These calculated values have been blurred a little, so none is exact

alpha-BeO, F in place of one O atom paired with a F atom occupying an O site; approximate HSE06; E_B (neutral) 2.11 eV
HfZrO4 (Pc), extra H atom between lattice sites and the H interstitial on neighbouring sites, an ordered alloy; approximate HSE06; binding energy associated with H_i(-1) + H_i(+1) → H_i–H_i(0) 0.37 eV
silicon, Zn_Si-Zn_Si pair; approximate HSE06; binding energy of the +1 complex 1.39 eV
4H-SiC, O-on-C substitution directly beside a vacancy left by a missing Si atom; approximate HSE06 (remark: v_Si can rearrange into a lower defect); binding energy associated with O_C(+2) + v_Si(-1) → O_C–v_Si(+1) 3.89 eV
zinc-blende CdTe (F-43m), In_Cd substitutional defect and substitutional Ag on the Cd site on neighbouring sites; approximate HSE06; binding energy in the neutral charge state 1.59 eV
cuprite Cu2O, mobile interstitial Cl with charge -1; approximate r2SCAN (remark: The lowest form's or the saddle's largest moves, in the smaller cell and then in HSE06, add up to over 0.8 Å, so HSE06's value is less sure); migration energy (in all three dimensions) 0.56 eV
zirconium orthosilicate (#141), vanadium diffusing interstitially, zircon-type, charge state +2, unpaired electrons: 3; approximate r2SCAN meta-GGA; energy barrier for migration along [0 0 1] 1.06 eV
cubic GaP, 1NN complex of an empty P lattice site with a single N atom replacing P; approximate HSE06 (remark: N_P–v_P(-3) can rearrange into a lower defect; N_P–v_P can rearrange into a lower defect); transition level for -1/-3 relative to the VBM 1.13 eV
monoclinic HfO2, Ca_Hf-S_O complex; approximate HSE06 (remark: Ca_Hf–S_O(+4) may not be converged); ε(+4/+2) above the valence band maximum 1.21 eV
α-Al2O3, 1NN complex of a vacant Al site with one Ge atom in place of a host Al atom; approximate HSE06 (remark: Ge_Al–v_Al can rearrange into a lower defect; v_Al can rearrange into a lower defect); binding energy of the pair in charge state -2 1.54 eV
SnO2, C in interstitial configuration [+4], rutile; approximate r2SCAN; migration barrier (along [0 0 1]) 1.02 eV
TiO2 (I41/amd), S migration by the vacancy mechanism, anatase, on O's site, paired with a vacancy of O, charge +2; approximate r2SCAN; migration barrier (in all three dimensions) 1.18 eV
Ga2O3, interstitial Pd carrying total charge 0, β-phase; approximate r2SCAN; kinetic barrier to long-range diffusion (along [0 1 0]) 0.74 eV
β-Si3N4, Mg on Si's site next to O on N's site; approximate HSE06; binding energy for Mg_Si(-1) + O_N(+1) → Mg_Si–O_N(0) 1.76 eV
α-quartz GeO2 (P3121), P substituting for Ge paired with a Ge vacancy; approximate HSE06 (remark: P_Ge–v_Ge(-3) may not be converged; P_Ge–v_Ge can rearrange into a lower defect; v_Ge(-4) may not be converged; v_Ge can rearrange into a lower defect); energy gain upon P_Ge(+1) + v_Ge(-4) → P_Ge–v_Ge(-3) 2.51 eV
2H-MoS2, P-on-S substitution and the Nb_Mo substitutional defect on neighbouring sites; approximate HSE06; binding energy (positive if they attract) (Fermi level at the conduction band's bottom) -1.02 eV
cubic Sc2O3 (Ia-3), H_i defect immediately neighbouring Al at a site normally held by Sc; approximate HSE06; binding energy associated with Al_Sc(0) + H_i(+1) → Al_Sc–H_i(+1) -0.06 eV
diamond, Ge_C-O_C pair; approximate HSE06; (+1/0) level measured from the valence band maximum 2.15 eV
BN (F-43m), vacancy-mediated Sn diffusion, zinc-blende, on B's site, paired with a vacancy of B, charge -2; approximate r2SCAN; migration barrier (in all three dimensions) 4.56 eV
hexagonal La2O3, +2 state of Ni on interstitial sites, unpaired electrons: 2; approximate r2SCAN (remark: The lowest form's or the saddle's largest moves, in the smaller cell and then in HSE06, add up to over 0.8 Å, so HSE06's value is less sure); activation energy for migration (within the (0 0 1) plane) 1.37 eV
monoclinic ZrO2, complex of F on the O site and Nb substituting for Zr; approximate HSE06; binding energy (positive if they attract) (F_O(+1) + Nb_Zr(+1) → F_O–Nb_Zr(+2)) -0.39 eV
zinc-blende GaAs (F-43m), first-neighbour pair formed by the In-on-Ga substitution and substitutional Si on the As site; approximate HSE06; energy gain upon In_Ga(0) + Si_As(-1) → In_Ga–Si_As(-1) -0.39 eV
SiGe, ordered as zinc blende (the real alloy is random), phosphorus atom occupying a germanium site next to phosphorus replacing a germanium atom; approximate HSE06 (remark: P_Ge–P_Ge can rearrange into a lower defect); binding energy at E_F = mid-gap -0.66 eV
InGaZnO4 (P2/m), nearest-neighbour pair of the Si_Ga substitutional defect and one H atom in an interstitial position, an ordered alloy; approximate HSE06; binding energy when E_F lies at mid-gap -0.33 eV